Machine-learned estimates follow: all values approximate what the named method would give, and none is a calculation or measurement. Some random noise has been added.

The table lists the ML-predicted HSE06 binding energy for a complex of the Te_O substitutional defect and Se at a site normally held by O at nearest-neighbour separation in BeO (P63mc) (remark: all defects neutral) as 0.94 eV.
Method: ML-predicted HSE06; property: association energy (energy released on pairing, with all species neutral); structure: the Ag-on-Mo substitution adjacent to one W atom in an interstitial position in bulk 2H-MoS2; value: about 2.2 eV.
When Au at an interstitial site as a nearest neighbour of Bi at a site normally held by Se in ZnSe (F-43m) is treated with ML-predicted HSE06, the binding energy (cost of moving the two defects far apart, all species neutral) is 1.1 eV.
Modelling C occupying one Si site with a single Pt atom replacing Si as its nearest neighbour in Si3N4 (P63/m) with ML-predicted HSE06, one finds that the binding energy (drop in energy from two distant neutral defects to one neutral pair) is 1.3 eV.
For the neutral-pair binding energy (positive when the pair is more stable than its separate neutral parts) of the Co-on-Ce substitution paired with the Fe interstitial at nearest-neighbour distance in fluorite CeO2, ML-predicted HSE06 yields about 3.8 eV.
For the pair binding energy (neutral charge states, negative if unbound) of the first-neighbour pair formed by an empty Ge lattice site and an extra Ru atom between lattice sites in quartz-type GeO2, ML-predicted HSE06 yields 10.3 eV.
The neutral-state binding energy for the Nb interstitial with substitutional B on the Ce site as its nearest neighbour in fluorite CeO2, according to ML-predicted HSE06, is 3.5 eV.
